A fitted model's guesses for possibly hypothetical materials:

With ML-GW (G0W0 from r2SCAN), we obtain for ThVN3 (R3c) an estimated lowest direct energy gap with spin–orbit effects of 1.91 eV.

With ML-r²SCAN, we obtain for Ge10H12IN3O6S (P21/m) a bandgap (r2SCAN, SOC not included) of 2.83 eV.

With ML-r2SCAN+rVV10 shifted to the HSE06 gap, we obtain for Cs$_{4}$Ca$_{2}$CuI$_{7}$Cl$_{2}$ (C2/c, No. 15) a refractive index at 589 nm for light polarized along c of 1.85.

Calculations on La$_{4}$AlN$_{5}$ (I4, No. 79) (at 300 K) with ML-r²SCAN yield a median group speed of heat-conducting phonon modes of 2.66 km/s.